Surrogate-model predictions

Q: What does ML-r2SCAN+rVV10 give for orthorhombic V₃B₄(110)/trigonal Zr₅Te₆(112̄0)?
A: The work of separation is 2.53 J m-2.

Task: estimate the ML-r2SCAN+rVV10 result for I41/amd ScVO4(101) on Fm-3m CaF2(111).
Answer: work of separation 0.86 J m-2

Task: estimate the ML-r2SCAN+rVV10 result for Ag(001) on C-terminated W₂C(110) (remark: this method has passed no lab check, and failed one on pairs that react).
Answer: work of separation 2.17 J m-2

Task: estimate the ML-r2SCAN+rVV10 result for cubic PdCu₃(100)/orthorhombic Gd₃GaO₆(110) (remark: this method failed a lab check: work of separation).
Answer: work of separation 1.13 J m-2

Q: What does ML-r2SCAN+rVV10 give for Pnnm OsP2(001) on Immm CsS(010)?
A: The work of separation is 1.01 J m-2.

Task: estimate the ML-r2SCAN+rVV10 result for fluorite-type NiSi₂(111)/WC-type ZrTe(112̄0).
Answer: work of separation 1.91 J m-2

Q: What does ML-r2SCAN+rVV10 give for hexagonal Re(101̄0)/monoclinic As₂S₃(010) (remark: this method failed a lab check: work of separation)?
A: The work of separation is 2.5 J m-2.

Task: estimate the ML-r2SCAN+rVV10 result for fcc Ni(100)/monoclinic As₂Se₃(010) (remark: this method failed a lab check: work of separation).
Answer: work of separation 2.04 J m-2

Q: What does ML-r2SCAN+rVV10 give for C49 ZrSi₂(010)/P-AuBr(001) (remark: this method failed a lab check: work of separation)?
A: The work of separation is 1.63 J m-2.

Q: What does ML-r2SCAN+rVV10 give for Fd-3m CoCr2O4(111) on I-42d MgGeP2(100)?
A: The work of separation is 1.7 J m-2.

Q: What does ML-r2SCAN+rVV10 give for hexagonal BaAgSb(101̄0)/orthorhombic CsCuO(100)?
A: The work of separation is 0.68 J m-2.

Task: estimate the ML-r2SCAN+rVV10 result for tetragonal Nb₃Si₂(100)/monoclinic TaSe₃(001).
Answer: work of separation 2.77 J m-2